Estimates, from a fitted model

Table. ML-estimated band gap [eV].
LuMn₁.₈Co₀.₂O₄, 1.68
ZnCu₁.₃₂Ag₀.₆₈SnS₄, 1.52
SrGa₂Se₄, 2.93
CaZrO₁.₉Se₁.₁, 2.72
Al₀.₂₄In₀.₇₆P, 1.98